{"compound": "C13H9ZnP3O3S2", "space_group": "P-1", "method": "ML-r2SCAN+rVV10", "predicted bandgap [eV]": 3.12}
{"compound": "melt-quenched amorphous Zr0.65Sr0.35OxNy (N/(N+O) = 0.18)", "method": "ML-r2SCAN", "remark": "a learned potential made the glass", "static k value": 19.5}
{"compound": "melt-quenched amorphous S72Si28", "method": "ML-r2SCAN+rVV10", "remark": "a learned potential made the glass", "mass density (ρ) [g/cm³]": 2.05}
{"compound": "hexagonal PtPdAu", "space_group": "P-62m, hexagonal", "method": "ML-r2SCAN", "intraband plasma frequency [eV]": 4.80}
{"compound": "rhombohedral SrCaU2O8", "space_group": "R-3m, rhombohedral", "method": "ML-r2SCAN", "effective hole mass [m₀]": 1.95}
{"compound": "Ti3Au on β-Ga2O3(001)", "method": "ML-r2SCAN", "interfacial energy [J m⁻²]": -3.21}
{"compound": "melt-quenched amorphous Y2O3-Al2O3-Ta2O5 (34 mol% Al2O3 and 26 mol% Ta2O5, balance Y2O3)", "method": "ML-HSE06", "remark": "a learned potential made the glass", "predicted band gap (tail states included) [eV]": 5.11}
{"compound": "monoclinic HfTi2O6", "space_group": "C2/c, monoclinic", "method": "ML-r2SCAN+rVV10", "directionally averaged lattice thermal conductivity κl at 300 K for a monoisotopic composition (Peierls–Boltzmann equation, r2SCAN) [W m⁻¹ K⁻¹]": 4.9}